Properties predicted by machine learning for materials that may not exist.

- AlW<sub>2</sub>V<sub>2</sub> [C2/m]: ML-r²SCAN plasma frequency 3.04 eV
- Pd<sub>4</sub>Zn<sub>4</sub>YDy [Fmm2]: ML-r²SCAN plasma frequency 4.08 eV
- FeMg<sub>2</sub>O<sub>4</sub> [Fd-3m]: ML-r2SCAN, from the Fermi surface mean plasma frequency 1.50 eV
- Au<sub>4</sub>MgCa [C2/m]: ML-r²SCAN plasma frequency 5.87 eV
- Pt<sub>6</sub>CrTa [P4/mmm]: ML-r²SCAN plasma frequency 3.50 eV
- BiBa<sub>2</sub>S<sub>3</sub> [Pm]: ML-r2SCAN+rVV10 plasma frequency 2.52 eV
- Rh<sub>5</sub>Mg<sub>4</sub>Ge [P4/mmm]: ML-r²SCAN plasma frequency 5.28 eV
- Mg6In3Ni6Pt [Pmmn]: ML-r²SCAN plasma frequency 4.65 eV
- SnGa<sub>9</sub>In<sub>2</sub> [P4/mmm]: ML-r²SCAN plasma frequency 9.14 eV
- Ru<sub>2</sub>Ir<sub>5</sub>Ta<sub>3</sub>Y<sub>12</sub>La<sub>4</sub> [P-3m1]: ML-r2SCAN+rVV10 plasma frequency 2.27 eV
- Pt<sub>2</sub>AgCa<sub>4</sub>NaO<sub>12</sub> [P312]: ML-r²SCAN plasma frequency 0.72 eV
- Au<sub>8</sub>Ag<sub>2</sub>Sc [C2/m]: ML-r²SCAN plasma frequency 4.75 eV
- Ag6TiTaS8 [P-4m2]: ML-r²SCAN plasma frequency 1.35 eV
- RhFe<sub>3</sub> [Imm2]: ML-r²SCAN plasma frequency 5.40 eV
- ReIrBe2 [Fm-3m]: ML-r²SCAN plasma energy in r2SCAN 7.87 eV
- Zn<sub>4</sub>Au<sub>5</sub> [P6<sub>3</sub>/mcm]: ML-r²SCAN plasma frequency 6.73 eV
- ThUNa<sub>2</sub>Se<sub>4</sub> [P2/m]: ML-r2SCAN+rVV10 plasma frequency 1.59 eV
- Co6Te2Se15S [P-1]: ML-r2SCAN+rVV10 plasma frequency 1.49 eV
- Pt<sub>2</sub>MoBi<sub>2</sub>La<sub>6</sub> [P222<sub>1</sub>]: ML-r2SCAN+rVV10 plasma frequency 1.52 eV
- Ir<sub>3</sub>Ag<sub>6</sub>Ca<sub>6</sub>Ba<sub>4</sub> [I4/mmm]: ML-r²SCAN plasma frequency 2.46 eV
- Ga<sub>2</sub>Ir<sub>4</sub>Sr<sub>3</sub> [C2/m]: ML-r²SCAN plasma frequency 2.66 eV
- MnTi<sub>2</sub>Hf [Immm]: ML-r²SCAN plasma frequency 3.69 eV
- Ga<sub>2</sub>LaGe<sub>3</sub> [I4/mmm]: ML-r²SCAN plasma frequency 4.98 eV
- Co<sub>9</sub>YLa<sub>2</sub> [R-3m]: ML-r²SCAN plasma frequency 2.68 eV